Estimates, from a fitted model

For each compound: ML-estimated band-gap energy [electronvolts]; ML-estimated melting temperature [K]; ML-estimated average volume per atom [Å³]
Ni0.81Fe0.19O is 3.51 1981 9.4
Au2S2Sn is 1.22 920 21
Mo0.63W0.37Te2 is 0.45 1368 25
CeF6K3 is 4.05 1200 19.4
La3AgSn0.2Ge0.8S7 is 2.54 1552 23
Dy3Al0.485Sc0.015SiS7 is 2.55 1597 21
Br6Mn6O20Sr3Te6 is 2.93 1187 18.2
In0.96Ga0.04N is 0.99 1624 15.2